Machine-learning estimates, not calculations

With ML-r2SCAN, we obtain for Re(Ti) diffusing via V(Ti) in TiSi2 (Fddd) (C54) an energy barrier for diffusion (excluding formation) of 4.79 eV.